At the ML-r²SCAN+rVV10 with HSE06 band edges level, Ca2Si (011)/Si (110) shows a valence band lineup (film measured from the substrate) of 0.34 eV. According to ML-r²SCAN+U, triclinic SnZn8Fe3(PS4)8 [P-1, triclinic] has a formation energy of -0.55 eV per atom. At the ML model of a learned potential level, amorphous Sc58Si24Ta18 oxide shows a ρ of 4.35 g/cc. At the ML-r²SCAN+U level, triclinic Mn3Fe5Ni3B3O20 [P-1, triclinic] (at T = 300 K) shows a phonon thermal conductivity of the isotopically pure crystal of 8.4 W m-1 K-1. At the ML-r²SCAN level, Co3In in contact with a-SiO2 (remark: a learned potential made the glass) shows an unrelaxed work of adhesion of 0.16 J/m². According to ML-r²SCAN, monoclinic Zr24Sc7Rh32C [Cm, monoclinic] has a predicted band gap E_g of 0.00 eV. According to ML-HSE, triclinic Ba2CBi [P1, triclinic] has a predicted band gap E_g of 0.90 eV. According to ML-r²SCAN with HSE06 band edges, a chromium substitutional on gallium (CrGa) in monoclinic SrGa2O4 [P21/c, monoclinic] (at the allowed chemical potentials that minimize its formation energy) (remark: further charges may be stable) has a defect formation enthalpy with the Fermi energy at midgap of 0.49 eV. At the ML-r²SCAN+rVV10 level, PdS2 (001) covered by TiN (100) (remark: this method failed a lab check) shows an ideal work of separation (W_sep) of 0.99 J/m². At the ML-r²SCAN with HSE06's shift level, Pb32.7Zr11.5O55.8 glass (remark: a learned potential made the glass; this method failed a lab check) shows a predicted Tauc gap of 2.80 eV. At the ML-HSE level, Nb on Si's site in BeAl2SiAs4 [P1] (remark: further charges may be stable) shows a charge-state transition level (-/0) referenced to the VBM of 1.26 eV. According to ML-HSE, SiS glass (atomic ratio Si:S = 14:86) (remark: a learned potential made the glass) has a predicted electronic band gap ignoring tail states of 3.45 eV.